In place of calculations or measurements, all entries below give a machine-learned model's estimate of what the named method would yield. Some random noise has been added.

In the ML-estimated r2SCAN description of an overlayer of Pt(001) on wolframite-type InTaO4(010) with an amount of Cl equivalent to 1 ML at the buried interface (remark: not checked against measurements), the interfacial work of separation is about 0.1 J/m2.
For a system consisting of an overlayer of Au(111) on MoN-ended δ-MoN-type MoN(11-20) with Ti at a dose of 3.6e14 cm^-2 at the buried interface (remark: this method has passed no lab check, and failed one on pairs that react), the ML-estimated r2SCAN+rVV10 interfacial work of separation is 2.92 J/m².
For Nb(110) on YB-ended YB2(11-21) (aluminium diboride structure) with Mg at a dose of 1.0e15 cm^-2 between them (remark: this method has passed no lab check, and failed one on pairs that react), the ML-estimated r2SCAN+rVV10 work of separation is 2.2 J/m2.
Our ML-estimated r2SCAN+rVV10 estimate of the work of separation for Cr(110) in contact with Zr-ended Zr2SnC(0001) (211 MAX structure) across an interface containing 13.3 atoms/nm² of S (remark: this method has passed no lab check, and failed one on pairs that react) is 3.2 J/m2.
Question: For bixbyite-type Sc2O3(110) coated with Ag(001), with 5.9 atoms of Ti per square nanometre at the boundary (remark: not checked against measurements), what is the relaxed work of adhesion in ML-estimated r2SCAN? Answer: 2.3 J/m².
The ML-estimated r2SCAN+rVV10 value of the relaxed separation work (lower of the values for leaving the impurity on the film or on the substrate) for Cr(110) on N-ended tungsten carbide-type TaN(0001) with S impurities at 3.4e14 cm⁻² where the two meet (remark: this method has passed no lab check, and failed one on pairs that react) is about 2.3 J/m².
Estimated relaxed work of separation for Ru(0001) in contact with α-cristobalite-type SiO2(101) across an interface containing C at a dose of 7.3e14 cm^-2 (remark: this method failed a lab check: a work of adhesion's change between two substrates) (ML-estimated r2SCAN+rVV10): 0.51 J/m2.
The interfacial work of separation obtained with ML-estimated r2SCAN+rVV10 for an interface holding N impurities at 9.4e14 cm⁻² between Cu(111) and LaGaO3(100) (orthorhombic perovskite structure) (remark: this method failed a lab check: a work of adhesion's change between two substrates) is 0.5 J/m².
In ML-estimated r2SCAN+rVV10, the relaxed interfacial work of separation associated with In(101) in contact with HfO2(001) (tetragonal zirconia structure) across an interface containing 1.2e15 B atoms per square centimetre (remark: this method failed a lab check: a work of adhesion's change between two substrates) is 0.3 J/m2.
For the Nb(110)/rock salt-type LiF(110) boundary decorated with N at 10.5 atoms per nm² (remark: not checked against measurements), we find the ML-estimated r2SCAN work of separation (relaxed, with the impurity staying on whichever surface gives the lower energy) to be 1.1 J/m2.
